Estimates, from a fitted model

# ML-estimated linear thermal expansion coefficient [10⁻⁶/K]; ML-estimated thermal conductivity λ [W/(m K)]; ML-estimated T_m [kelvin]
Sr2Be2Sb3 (C2/m) is 14 2.37 1426
K2F is 44 56 725
intermetallic V<sub>0.08</sub>Ta<sub>0.92</sub> is 7.1 33.7 2897
manganese cadmium oxide (Mn<sub>3</sub>CdO<sub>6</sub>) is 8 2.82 1609
intermetallic Mo<sub>3</sub>Ru<sub>3</sub>W is 7.2 19.5 2072
KS<sub>8</sub>W<sub>2</sub>Yb is 16 1.56 1213
neodymium gallium oxide (NdGa<sub>3</sub>O<sub>6</sub>) (R-3, no. 148) is 7.3 5.3 1967
lithium cadmium arsenide (LiCdAs) is 18 4.37 1211
ordered LiI<sub>0.25</sub>Cl<sub>0.75</sub> is 49 1.35 801
Be<sub>3</sub>C<sub>6</sub>O<sub>18</sub>Sc<sub>2</sub> is 5.6 5.3 1242
hafnium phosphide (HfP) (Cmcm, no. 63) is 10 21.8 2505
gadolinium iron lutetium oxide (GdFe<sub>2</sub>LuO<sub>6</sub>) is 10 3.86 1999
Ni6Sn5 is 13 28.8 1226
Cs2LuCl5 is 32 0.79 1070
GeGa6O10 is 6.4 4.72 1745
zirconium rhodium iridium nitride (Zr<sub>4</sub>Rh<sub>1.8</sub>Ir<sub>0.2</sub>N) is 9 3.13 1883